Machine-learning estimates, not calculations

| compound | case | theory | pair binding energy for neutral pair from neutral constituents (energy released on pairing) [eV] |
|---|---|---|---|
| argutite (germania) | Be–P complex (Be_i–P_Ge) | surrogate HSE06 hybrid DFT | 2.39 |